Estimates, from a fitted model

# ML-estimated CTE [10⁻⁶ K⁻¹]; ML-estimated bulk modulus [GPa]; ML-estimated highest phonon frequency [cm-1]
KZr2CeO6, 8.3, 137, 750
Co0.82Ni0.18TiO3, 9.6, 183, 730
Ir0.54Rh0.46, 7.3, 313, 210
Sr2Mn0.25Fe0.75Cu1.5Se2O2 (space group I4/mmm), 14.3, 72, 490
ZnH4, 25.1, 10.2, 2600
K3Yb3MoF18, 19.2, 33.3, 670
SrTiF6, 10.8, 46.1, 650
Fe1.12Rh0.88, 9.7, 191, 250